MnNi4Sn (C2/m) was studied in ML-DFT (r2SCAN), where its intensity reflection coefficient at 633 nm equals 57.3 %.
AsPt2Te (P-6m2) was studied in ML-DFT (r2SCAN), where its intensity reflection coefficient at 633 nm equals 70.6 %.
Ga12Mg3MnSn3Ti (Amm2) was studied in ML-DFT (r2SCAN), where its intensity reflection coefficient at 633 nm equals 71.4 %.
Al2CuMg13VZn9 (Imm2) was studied in ML-DFT (r2SCAN), where its intensity reflection coefficient at 633 nm equals 77.5 %.
AgGaIn2 (Cmcm) was studied in ML-DFT (r2SCAN), where its intensity reflection coefficient at 633 nm equals 83.0 %.
Ba2Ge5Hf3 (Ibam) was studied in ML-DFT (r2SCAN), where its intensity reflection coefficient at 633 nm equals 45.9 %.
Within ML-DFT (r2SCAN), Ga2Y2Zn15 (R-3m) is found to have an intensity reflection coefficient at 633 nm of 62.3 %.
Within ML-DFT (r2SCAN), AgGe3Sc2 (P4mm) is found to have an intensity reflection coefficient at 633 nm of 59.4 %.
Within ML-DFT (r2SCAN), BHfMgZr (R-3m) is found to have an intensity reflection coefficient at 633 nm of 57.8 %.
Ca2MgZr9N3 (Cmcm) was studied in ML-DFT (r2SCAN), where its intensity reflection coefficient at 633 nm equals 51.5 %.
Within ML-DFT (r2SCAN), CaScSn2 (P4/mmm) is found to have an intensity reflection coefficient at 633 nm of 53.9 %.
La7Pt3 (P31m) was studied in ML-DFT (r2SCAN), where its intensity reflection coefficient at 633 nm equals 66.4 %.
Within ML-DFT (r2SCAN), Hf5Sc5In6 (P63/mmc) is found to have an intensity reflection coefficient at 633 nm of 54.6 %.
Within ML-DFT (r2SCAN), Ge2PbRh3 (P6/mmm) is found to have an intensity reflection coefficient at 633 nm of 60.7 %.
SbSn4 (Pm) was studied in ML-DFT (r2SCAN), where its intensity reflection coefficient at 633 nm equals 77.4 %.
Within ML-DFT (r2SCAN), Th4RuAu (C2/c) is found to have an intensity reflection coefficient at 633 nm of 67.3 %.
AuNbPd4 (C2/m) was studied in ML-DFT (r2SCAN), where its intensity reflection coefficient at 633 nm equals 60.7 %.
ordered CaAl0.5In1.5 (P4/mmm) was studied in ML-DFT (r2SCAN), where its intensity reflection coefficient at 633 nm equals 69.2 %.
Within ML-DFT (r2SCAN), Ag2Au3Ca2 (Cmcm) is found to have an intensity reflection coefficient at 633 nm of 67.6 %.
Within ML-DFT (r2SCAN), RhRu3Sc4 (P4/mmm) is found to have an intensity reflection coefficient at 633 nm of 40.5 %.
Within ML-DFT (r2SCAN), Y8Mn4Ag9Pt3 (P4/mmm) is found to have an intensity reflection coefficient at 633 nm of 56.0 %.
Within ML-DFT (r2SCAN), AlBe (Pm-3m) is found to have an intensity reflection coefficient at 633 nm of 76.9 %.
Within ML-DFT (r2SCAN), CuTiZn2 (Fm-3m) is found to have an intensity reflection coefficient at 633 nm of 48.1 %.
Within ML-DFT (r2SCAN), AlAu6Zn (P-6m2) is found to have an intensity reflection coefficient at 633 nm of 81.0 %.
Within ML-DFT (r2SCAN), As2InLa6S3 (C2/m) is found to have an intensity reflection coefficient at 633 nm of 26.6 %.
AlCu2Y2 (Pmn2_1) was studied in ML-DFT (r2SCAN), where its intensity reflection coefficient at 633 nm equals 60.1 %.
Within ML-DFT (r2SCAN), CaGa7Li6Pt3 (Cmmm) is found to have an intensity reflection coefficient at 633 nm of 64.9 %.
Within ML-DFT (r2SCAN), V2GaGe2 (Cmce) is found to have an intensity reflection coefficient at 633 nm of 50.8 %.
Within ML-DFT (r2SCAN), GeLaNZn2 (P4/mmm) is found to have an intensity reflection coefficient at 633 nm of 46.5 %.
Within ML-DFT (r2SCAN), SrLa2Ag18Ir18 (P63/mmc) is found to have an intensity reflection coefficient at 633 nm of 61.8 %.
Within ML-DFT (r2SCAN), Ag4Ba2Sc3 (Cccm) is found to have an intensity reflection coefficient at 633 nm of 51.3 %.
Ir2NbV5 (P-4m2) was studied in ML-DFT (r2SCAN), where its intensity reflection coefficient at 633 nm equals 66.9 %.